Ba3Sr3As2P2O16 (R3c) by ML-r2SCAN+rVV10, quasi-harmonic to first order => r2SCAN-calculated average linear thermal expansivity at T = 300 K 12.7 ×10⁻⁶ K⁻¹
Ir3Ti (Pm-3m) by ML-r²SCAN => average linear thermal expansion coefficient at 300 K 7.2 ×10⁻⁶ K⁻¹